Learned estimates of DFT results for real and hypothetical materials (not first-principles results):

With ML-HSE06, we obtain for NaAgGa2 in Pna21 an energy of formation of -0.08 eV/atom.